Estimated by a model fitted to DFT

We ran ML-estimated r2SCAN+rVV10 on P-43m Cu3NbSe4(100) on Fm-3m AgBr(100) and found that its work of separation is 0.78 J/m2. When tetragonal YB4(100) on top of hexagonal Ti3AlC2(0001) is calculated with ML-estimated r2SCAN+rVV10, the work of separation is 3.14 J/m2. When cubic V3Si(100) on top of cubic ScAuSn(110) is calculated with ML-estimated r2SCAN+rVV10 (remark: this method failed a lab check: work of separation), the work of separation is 2.86 J/m2. When hexagonal Ti3AlC2(0001) on top of orthorhombic CdP2(100) is calculated with ML-estimated r2SCAN+rVV10 (remark: this method failed a lab check: work of separation), the work of separation is 2.48 J/m2. When P63/mmc Ho(10-10) on P63/mmc Zr(10-11) is calculated with ML-estimated r2SCAN+rVV10, the work of separation is 2.85 J/m2. When cubic Al(110) on top of tetragonal Mo2N(100) is calculated with ML-estimated r2SCAN+rVV10, the work of separation is 2.34 J/m2. When hexagonal NdGa2(10-12) on top of cubic LiF(100) is calculated with ML-estimated r2SCAN+rVV10 (remark: this method failed a lab check: work of separation), the work of separation is 0.54 J/m2. We ran ML-estimated r2SCAN+rVV10 on cubic TbZn(111) on top of cubic LaS(100) and found that its work of separation is 1.56 J/m2. We ran ML-estimated r2SCAN+rVV10 on tetragonal Hf5Te4(110) on top of tetragonal TaO2(100) and found that its work of separation is 0.91 J/m2. We ran ML-estimated r2SCAN+rVV10 on cubic CoSi2(110) on top of orthorhombic PbO(100) (remark: this method failed a lab check: work of separation) and found that its work of separation is 0.54 J/m2. We ran ML-estimated r2SCAN+rVV10 on orthorhombic ScSi(111) on top of cubic InTe(110) and found that its work of separation is 1.31 J/m2. We ran ML-estimated r2SCAN+rVV10 on trigonal Tm2O2S(0001) on top of cubic FeSi(100) and found that its work of separation is 1.75 J/m2.